# Neural-network predictions for materials that may not exist (not first-principles results)

Calculations on the point defect V<sub>O</sub> in Sr<sub>10</sub>MnNb<sub>4</sub>Ga<sub>4</sub>O<sub>28</sub> (#123) with ML-HSE06 (remark: further charges may be stable) yield a (+/0) donor level above the valence band of 2.9 eV. With ML-r2SCAN+rVV10, we obtain for an AlP (110) (F-43m)/Ru (10-11) (P6<sub>3</sub>/mmc) stack (remark: this method failed a lab check) an ideal work of separation of 3.4 J/m². Calculations on Ga on S's site in SiS2 (P21/c) (in the growth that favours it most) with ML-r2SCAN with HSE06 band edges (remark: further charges may be stable) yield a formation energy with the Fermi level at midgap of 2.3 eV. With ML-r2SCAN+rVV10, we obtain for amorphous B<sub>16.4</sub>Si<sub>15.3</sub>Ca<sub>6.5</sub>O<sub>61.8</sub> (remark: a learned potential made the glass) an E of 52 GPa.